Read every value below as a machine-learned estimate of what the stated method would give, not as a calculation or measurement. Some random noise has been added.

The estimated r²SCAN+rVV10 data give the film-substrate work of separation (including relaxation, with the impurity remaining on the surface where it is more stable) for an overlayer of Pb(001) on TiO2-terminated SrTiO<sub>3</sub>(001) (cubic perovskite type) with an amount of S equivalent to 1.00 ML at the buried interface (remark: this method failed a lab check: a work of adhesion's change between two substrates) as 0.5 J/m^2.
We consider the defect in diamond cubic Si (Fd-3m) made by adding the vanadium interstitial to a vacant site bordered by three Ge in substitutional positions, for which the estimated HSE06 hybrid DFT trapping energy (energy released when the neutral cluster binds one more neutral interstitial) is 3.12 eV.
The binding energy (positive if they attract) (between neutral defects) obtained with estimated HSE06 hybrid DFT for Se on C's site next to interstitial Ti in C (Fd-3m) is 1.09 eV.
Density functional theory with estimated r²SCAN+rVV10 puts the impurity-modified work of separation for Li(110) in contact with AlN(11-20) (wurtzite type) across an interface containing 1.00 ML of N (remark: this method failed its lab check) at 0.5 J/m^2.
Within the estimated r²SCAN+rVV10 approximation, the interfacial work of separation (both surfaces relaxed, impurity retained by the one that binds it more strongly) for TaB(111) (CrB type) covered first with H at 0.27 monolayer coverage and then with Cu(001) (remark: this method has passed no lab check, and failed one on pairs that react) takes the value 2.92 J/m^2.
For silicon-I containing the Ni_i defect attached to a dopant-vacancy complex of composition As4V, the incremental binding energy (separate cluster and interstitial minus the combined complex, all neutral) expected from estimated HSE06 hybrid DFT is about 1.88 eV.
Within estimated HSE06 hybrid DFT, the binding energy (isolated defects minus complex) for neutral defects for a substitutional Mo dopant adjacent to a Hf interstitial in Si-I comes to 2.3 eV.
Turning to a layer of TiN(001) on a substrate of TaN-terminated Ta<sub>2</sub>N(11-21) (ε-Fe2N type) with 9.8e14 Cr atoms per square centimetre sandwiched between them (remark: not checked against measurements), the estimated r2SCAN meta-GGA interfacial work of separation (both surfaces relaxed, impurity retained by the one that binds it more strongly) amounts to 3.3 J/m^2.
Applied to the Ru interstitial added to a single In2V defect in diamond cubic Si (Fd-3m), estimated HSE06 hybrid DFT gives the trapping energy (energy released when the neutral cluster binds one more neutral interstitial) as 2.5 eV.
Question: For an overlayer of Nb(110) on Zr-terminated CaZrO<sub>3</sub>(010) (orthorhombic perovskite type) with B at 6.2 atoms per nm² at the buried interface (remark: not checked against measurements), what is the work of adhesion (energy per area to part the interface into relaxed surfaces, leaving the impurity where the energy is lower) in estimated r2SCAN meta-GGA? Answer: about 1.6 J/m^2.
